| crystal | symmetry | system | theory | remark | result |
|---|---|---|---|---|---|
| CaPdF6 | No. 163 | - | ML-r2SCAN meta-GGA | - | static dielectric constant κ 5.04 |
| HgAs12H12 | C2/c | - | ML-r2SCAN meta-GGA | - | effective mass of holes 1.42 m₀ |
| CeW2IO8 | No. 65 | - | ML-HSE06 hybrid DFT | - | estimated bandgap 0.05 eV |
| Rb5Mg2MnCuTe2Se4 | No. 119 | - | ML-r²SCAN+rVV10 | - | bulk modulus K 28.3 GPa |
| V7Co2Ag2O21 | No. 2 | (010) facet, from the bulk band edges | ML-HSE06 hybrid DFT | - | IP 7.40 eV |
| BaGe2O4 | No. 57 | (100) facet | ML-r²SCAN+rVV10 | - | IP 4.96 eV |
| AuBr3 (gold tribromide) | No. 14 | neutral Br vacancy (V(Br)), Br-rich | ML-r²SCAN+rVV10 | - | formation enthalpy 1.16 eV |
| a-As–Sb–Te–S (12 at.% As, 8 at.% Sb, 22 at.% Te and 58 at.% S) | - | - | ML-HSE06 hybrid DFT | a learned potential made the glass | estimated band gap Eg excluding band-tail states 1.80 eV |
| ordered InAs0.5P0.5 | No. 160 | Mg at the In position (Mg(In)) | ML-r²SCAN+rVV10 with HSE06 band edges | further charges may be stable | acceptor level (0/-1) above Ev 0.03 eV |
| RbK2LaI6 | R3 | - | ML-r²SCAN+rVV10 | - | effective mass of holes 9.1 m₀ |
| ScGa on GaAs(110) | - | - | ML-r²SCAN with HSE06 band edges | this method failed a lab check | Schottky barrier Φn 0.40 eV |
| SrThS3 | No. 161 | (11-20) facet | ML-r²SCAN+rVV10 | - | surface energy σ 0.86 J m-2 |